Formula, Symmetry, Functional, Hole effective mass along c [m_e]
Tb2GeI2, P-3m1, ML-r2SCAN+rVV10, 10.3